{"compound": "Ti3AlGeN", "space_group": "P-3m1", "method": "ML-r2SCAN", "remark": "probably metallic, and in good metals electrons carry most of the heat", "minimum lattice thermal conductivity [W/(m K)]": 1.6}
{"compound": "PtSe2(0001) [P-3m1]/ZrN(100) [Fm-3m] junction", "method": "ML-r²SCAN+rVV10", "contact potential [eV]": 2.8}
{"compound": "Sc3Ag4In", "space_group": "R-3m", "method": "ML-r2SCAN", "Poisson ratio": 0.35}
{"compound": "GeNbSbO6", "space_group": "P-1", "method": "ML-HSE06", "electronic polarisability [Å³ per formula unit]": 15}